# Machine-learning estimates for possibly hypothetical materials (not first-principles results)

When vacancy-mediated yttrium self-diffusion in Y10Ga2TeS7 (Pm) (ion charge: 3, path: the easiest) is calculated with ML-HSE06 on a learned potential's paths, the activation energy for migration is 1.78 eV.